Surrogate-model predictions

estimated r2SCAN gives substitutional Si on the Ga sublattice diffusing with a Ga vacancy in charge state 0 in zinc-blende GaSb a migration barrier of 1.66 eV.
surrogate r2SCAN gives Ta atom at an interstitial site in charge state +1 in YOF (rhombohedral) a migration energy of 1.59 eV.
ML-predicted r2SCAN predicts that O_C + V_C complex with charge -2 in SiC (P63mc) (4H) has a migration barrier of 3.73 eV.
surrogate r2SCAN gives Br_i(-1) in garnet Y3Al5O12 a hopping barrier for long-range diffusion of 1.1 eV.
surrogate HSE06 predicts that a complex of a Cu_La substitution and a vacancy on the O site in hexagonal La2O3 has an energy lowering upon pairing, Cu_La(-2) + v_O(-2) → Cu_La–v_O(-4) of 0.66 eV.
estimated HSE06 gives Cl on O's site next to Ta on Al's site in α-Al2O3 (remark: shallow levels aren't counted) a 0/-1 charge-state transition energy above the VBM of 6.83 eV.
ML-predicted HSE06 predicts that Re on La's site next to Si on La's site in rhombohedral LaAlO3 (remark: shallow levels aren't counted) has a transition level above valence band (-1/-2) of 4.71 eV.
surrogate r2SCAN predicts that La_int in charge state +3 in ZnS (F-43m) (zinc-blende) has a migration barrier of 1.24 eV.
surrogate HSE06 predicts that N at an O site paired with a missing O atom in polar orthorhombic HfO2 has a complex binding energy with E_F at the conduction band's bottom of -0.12 eV.
ML-HSE06 gives the first-neighbour pair formed by an extra Cr atom between lattice sites and one Cu atom in place of a host Ga atom in wurtzite GaN (remark: shallow levels aren't counted) a ε(+2/+1) above the valence band maximum of 0.31 eV.
surrogate HSE06 predicts that a beryllium atom at an interstitial site next to an extra, interstitial hydrogen atom in rutile GeO2 (P42/mnm) has a binding energy of the complex formed via Be_i(+2) + H_i(+1) + 2 e⁻ → Be_i–H_i(+1) of 0.26 eV.
ML-HSE06 gives Zr on Ga's site next to interstitial Li in β-Ga2O3 a binding energy (positive if they attract) (between neutral defects) of -0.39 eV.
ML-HSE06 gives a sulfur atom occupying a molybdenum site beside chlorine replacing a sulfur atom in 2H-MoS2 (P63/mmc) (remark: shallow levels aren't counted) a transition level above valence band (0/-1) of 0.79 eV.
ML-estimated HSE06 predicts that the nearest-neighbour configuration of the O_i defect and a single Si atom replacing N in wurtzite AlN has an energy released by the reaction Si_N(0) + O_i(0) → Si_N–O_i(0) of 2.21 eV.
ML-r2SCAN predicts that Sn migration by the interstitial mechanism in CdTe (F-43m) (zinc-blende, charge 0) has a migration barrier of 0.61 eV.
estimated hybrid DFT (HSE06) gives a defect pair of As replacing O and the vanadium interstitial in bixbyite diindium trioxide (remark: shallow levels aren't counted) an ε(+1/0) − E$_v$ of 2.57 eV.
estimated HSE gives the carbon self-interstitial next to a substitutional vanadium impurity in diamond (C) a binding energy (positive if they attract) (vanadium_C(-1) + C_i(-1) → vanadium_C–C_i(-2)) of 3.35 eV.
surrogate HSE06 hybrid DFT gives vanadium migration by the interstitial mechanism in BAs (F-43m) (zinc-blende, charge 0) a migration barrier of 2.61 eV.
ML-HSE06 gives a complex of the Ca-on-Zn substitution and substitutional I on the O site at nearest-neighbour separation in wurtzite ZnO (remark: shallow levels aren't counted) a E_C − ε(+2/+1) of 2.3 eV.
estimated HSE06 gives the first-neighbour pair formed by a single Br atom replacing N and S occupying one N site in hexagonal BN a binding energy associated with Br_N(0) + S_N(-1) → Br_N–S_N(-1) of 0.52 eV.
ML-HSE06 gives Ba on the Sn site next to substitutional Sb on the Sn sublattice in rutile SnO2 (remark: shallow levels aren't counted) a ε(0/-1) referenced to the valence band edge of 1.03 eV.
estimated HSE06 predicts that Na on W's site next to W on S's site in 2H-WS2 has a binding energy (Fermi level at the valence band's top) of 1.23 eV.
ML-HSE06 gives a complex of beryllium on the gallium site and substitutional tantalum on the gallium sublattice in zinc-blende GaP (F-43m) (remark: shallow levels aren't counted) a ε(0/-1) above the valence band maximum of 1.62 eV.
estimated HSE06 gives the nearest-neighbour pair of Zr on the Ti sublattice and La occupying one Ti site in anatase TiO2 an equilibrium binding energy at mid-gap of -0.08 eV.